## monoclinic Ba$_2$AuP$_3$ (P2$_1$/c, #14)
ML-r²SCAN+rVV10 results
electron band mass: 0.7 mₑ